| formula | symmetry | system | theory | remark | result |
|---|---|---|---|---|---|
| Fe2LuCP | #63 | - | ML-r2SCAN | - | ΔHf -0.6 eV atom⁻¹ |
| Pd2EuGe | #62 | - | ML-r2SCAN | - | B0 97 GPa |
| GaMgPS | #160 | P vacancy | ML-r2SCAN with HSE06 band edges | further charges may be stable | donor level (1+/0) above Ev 1.4 eV |
| Mo6SrLi2Se6S2 | #1 | S vacancy | ML-DD-RSH-CAM | further charges may be stable | acceptor level (0/1−) above Ev 1.5 eV |
| PtYGe | #62 | - | ML-r2SCAN | without LO-TO splitting | highest optical phonon frequency at Γ 229 1/cm |
| PdCuSn4 | P21/c | - | ML-PBEsol | - | electron-phonon resistivity at 300 K 19 uOhm cm |
| cubic ScPt3 (100) on top of rock-salt TbAs (100) | - | - | ML-r2SCAN+rVV10 | this method failed a lab check | work of separation 2.6 J/m² |
| bilayer CoTe2 | - | - | ML-r2SCAN+rVV10 | this method failed a lab check | work of separation 0.79 J/m² |